{"formula": "cubic HfY6Se8", "sg": "Fm-3m", "xc": "ML-DFT (r2SCAN)", "imaginary part of the dielectric constant due to interband transitions at 0.5 eV": 33.5}
{"formula": "VIrB3", "sg": "Cmcm", "xc": "ML-DFT (r2SCAN)", "imaginary part of the dielectric constant due to interband transitions at 0.5 eV": 50}
{"formula": "tetragonal Rh2GaBe34Ta6", "sg": "I-4m2", "xc": "ML-DFT (r2SCAN)", "imaginary part of the dielectric constant due to interband transitions at 0.5 eV": 64}
{"formula": "tetragonal GaMn3Zn4Nb2", "sg": "P-4m2", "xc": "ML-DFT (r2SCAN)", "imaginary part of the dielectric constant due to interband transitions at 0.5 eV": 55}
{"formula": "trigonal Zr2Y7", "sg": "P-31m", "xc": "ML-DFT (r2SCAN)", "imaginary part of the dielectric constant due to interband transitions at 0.5 eV": 63}
{"formula": "monoclinic Hf2Se3", "sg": "P21/m", "xc": "ML-DFT (r2SCAN)", "imaginary part of the dielectric constant due to interband transitions at 0.5 eV": 28.8}
{"formula": "Cr4GaC2Pd", "sg": "P-6m2", "xc": "ML-DFT (r2SCAN)", "imaginary part of the dielectric constant due to interband transitions at 0.5 eV": 54}
{"formula": "monoclinic Cu8SiGeRu", "sg": "C2/m", "xc": "ML-DFT (r2SCAN)", "imaginary part of the dielectric constant due to interband transitions at 0.5 eV": 75}
{"formula": "cubic W31Ta", "sg": "Fm-3m", "xc": "ML-DFT (r2SCAN)", "imaginary part of the dielectric constant due to interband transitions at 0.5 eV": 31.0}
{"formula": "tetragonal Ga3ZnIr4Sr2", "sg": "P-4m2", "xc": "ML-DFT (r2SCAN)", "imaginary part of the dielectric constant due to interband transitions at 0.5 eV": 48}
{"formula": "tetragonal ordered Hf0.5Zr0.5Ag2", "sg": "P4/mmm", "xc": "ML-DFT (r2SCAN)", "imaginary part of the dielectric constant due to interband transitions at 0.5 eV": 29.7}
{"formula": "Ca14Mn7AlV2", "sg": "P-43m", "xc": "ML-DFT (r2SCAN)", "imaginary part of the dielectric constant due to interband transitions at 0.5 eV": 52}
{"formula": "rhombohedral Zn4Mg3", "sg": "R-3", "xc": "ML-DFT (r2SCAN)", "imaginary part of the dielectric constant due to interband transitions at 0.5 eV": 154}
{"formula": "trigonal Pt2LaZnSb2", "sg": "P-3m1", "xc": "ML-r2SCAN+rVV10", "imaginary part of the dielectric constant due to interband transitions at 0.5 eV": 39.0}
{"formula": "orthorhombic GaRhHf4", "sg": "P212121", "xc": "ML-DFT (r2SCAN)", "imaginary part of the dielectric constant due to interband transitions at 0.5 eV": 90}
{"formula": "tetragonal PdZrAl", "sg": "P4/nmm", "xc": "ML-DFT (r2SCAN)", "imaginary part of the dielectric constant due to interband transitions at 0.5 eV": 44.2}
{"formula": "monoclinic PbPd4GeAs2", "sg": "Pm", "xc": "ML-DFT (r2SCAN)", "imaginary part of the dielectric constant due to interband transitions at 0.5 eV": 70}
{"formula": "Ca8CoCu3Sn16", "sg": "P1", "xc": "ML-DFT (r2SCAN)", "imaginary part of the dielectric constant due to interband transitions at 0.5 eV": 87}
{"formula": "hexagonal HfC2Zn3", "sg": "P6/mmm", "xc": "ML-DFT (r2SCAN)", "imaginary part of the dielectric constant due to interband transitions at 0.5 eV": 14.1}
{"formula": "trigonal V4Mn2As2P2C5", "sg": "P-3m1", "xc": "ML-DFT (r2SCAN)", "imaginary part of the dielectric constant due to interband transitions at 0.5 eV": 51}
{"formula": "orthorhombic Sc8Si7Ni3Pt4", "sg": "Cmcm", "xc": "ML-DFT (r2SCAN)", "imaginary part of the dielectric constant due to interband transitions at 0.5 eV": 43.3}
{"formula": "orthorhombic Pd2LiSi3", "sg": "Fddd", "xc": "ML-DFT (r2SCAN)", "imaginary part of the dielectric constant due to interband transitions at 0.5 eV": 60}
{"formula": "rhombohedral Sc4As3Sn", "sg": "R-3m", "xc": "ML-DFT (r2SCAN)", "imaginary part of the dielectric constant due to interband transitions at 0.5 eV": 23.0}
{"formula": "La4Sn3", "sg": "I-43d", "xc": "ML-DFT (r2SCAN)", "imaginary part of the dielectric constant due to interband transitions at 0.5 eV": 30.2}
{"formula": "CsRbPd10Se16", "sg": "Cc", "xc": "ML-DFT (r2SCAN)", "imaginary part of the dielectric constant due to interband transitions at 0.5 eV": 23.8}
{"formula": "trigonal ZnPd3Sc2", "sg": "P-3m1", "xc": "ML-DFT (r2SCAN)", "imaginary part of the dielectric constant due to interband transitions at 0.5 eV": 110}
{"formula": "cubic AuAl4Nb", "sg": "F-43m", "xc": "ML-DFT (r2SCAN)", "imaginary part of the dielectric constant due to interband transitions at 0.5 eV": 42.9}
{"formula": "tetragonal ZnNi3Zr2Si4", "sg": "P-4m2", "xc": "ML-DFT (r2SCAN)", "imaginary part of the dielectric constant due to interband transitions at 0.5 eV": 46}
{"formula": "Zr3GaCu", "sg": "Cmcm", "xc": "ML-DFT (r2SCAN)", "imaginary part of the dielectric constant due to interband transitions at 0.5 eV": 70}
{"formula": "tetragonal Au2Ni9La", "sg": "P4/mmm", "xc": "ML-DFT (r2SCAN)", "imaginary part of the dielectric constant due to interband transitions at 0.5 eV": 98}
{"formula": "rhombohedral NiPuPN", "sg": "R-3m", "xc": "ML-DFT (r2SCAN)", "imaginary part of the dielectric constant due to interband transitions at 0.5 eV": 40.4}
{"formula": "rhombohedral Bi3Rh2", "sg": "R-3c", "xc": "ML-r2SCAN+rVV10", "imaginary part of the dielectric constant due to interband transitions at 0.5 eV": 81}